A fitted model's guesses for materials that may not exist:

Formula & Space group & Case & Functional & Remark & Result \\
\hline
AlSi3BiPtAu4 & Cm & - & ML-r2SCAN & - & absorptive part ε2 of the interband dielectric function averaged from 800 to 2500 nm 31 \\
K2NpI6 & R-3 & - & ML-r2SCAN+rVV10 shifted to the HSE06 gap & - & long-wavelength refractive-index anisotropy 0.011 \\
Sr2SnO(AsO4)2 & C2/c & - & ML-r2SCAN & - & atomization energy per atom 4.9 eV/atom \\
RuRhAs2 & Pmn21 & - & ML-r2SCAN & - & Im ε_inter at ħω = 0.5 eV 13 \\
Sr2TaN3 & P4 & (112) face, from the bulk band edges & ML-HSE06 & - & electron affinity (EA) 0.2 eV \\
glassy Zr0.49La0.31Hf0.2O1.483N0.241 & - & - & ML-r2SCAN+rVV10 & a learned potential made the glass & average cation coordination 6.4 \\
Sn5ZrMg4 & P4/mmm & - & ML-r2SCAN & - & longitudinal wave speed cL 3.7 km/s \\
C17H17BrO5 & P21 & - & ML-r2SCAN+rVV10 shifted to the HSE06 gap & - & absorption threshold for vertical transitions at α = 10 μm⁻¹ 4.5 eV \\
CsK2Rb2ReO6 & P63mc & - & ML-r2SCAN & - & max. shear d coefficient 8 pC/N \\
I4/mmm In(101) on P42/mnm MnF2(101) & - & - & ML-r2SCAN+rVV10 & - & shortest nearest-neighbour distance across the interface 2.5 Å \\
CsV(SO4)2 & P-3 & - & ML-r2SCAN+U & - & max. phonon frequency 1295 cm-1 \\
SeIrSbS6 & P42nm & - & ML-r2SCAN+U shifted to the HSE06 gap & - & refractive index for 589 nm light polarised normal to the c axis 3.9 \\